Approximate values from a learned model for possibly hypothetical materials (not calculations):

## Zr8Zn3Ni2Ag3 (R-3m)
ML-r²SCAN results
ε″ (interband, 1.5 eV): 25.2